Surrogate-model predictions

At the ML-predicted HSE06 hybrid DFT level, the Br_P-O_P complex in cubic GaP (remark: shallow levels aren't counted) shows a transition level below conduction band (+1/0) of 0.36 eV.
According to estimated HSE06 hybrid DFT, bromine substituting for arsenic adjacent to oxygen substituting for arsenic in ZB GaAs (remark: shallow levels aren't counted) has a transition level below conduction band (+3/+1) of 1.11 eV.
According to ML-predicted HSE06 hybrid DFT, the V_As-K_i complex in cubic AsB (remark: shallow levels aren't counted) has a transition level below conduction band (+2/+1) of 1.64 eV.
At the estimated HSE06 hybrid DFT level, Cl on N's site next to a vacancy of N in BN [F-43m] (remark: shallow levels aren't counted) shows a transition level below conduction band (+2/+1) of 3.28 eV.